Estimated by a model fitted to DFT

When xenon (111) deposited on cadmium diphosphide (100) is calculated with ML-estimated r2SCAN+rVV10, the work per unit area to separate the interface into two free surfaces is 0.17 J m-2. We ran ML-estimated r2SCAN+rVV10 on palladium monotelluride (10-10) deposited on LaRh (010) and found that its work per unit area to separate the interface into two free surfaces is 2.13 J m-2. We ran ML-estimated r2SCAN+rVV10 on RbErO2 (10-14) deposited on hafnium triselenide (10-1) and found that its work per unit area to separate the interface into two free surfaces is 0.58 J m-2. When Ni(001) on BaF2(110) (fluorite structure) is calculated with ML-estimated r2SCAN+rVV10 (remark: this method failed a lab check: a work of adhesion's change between two substrates), the reversible work per unit area to separate the interface into two free surfaces is 0.59 J m-2.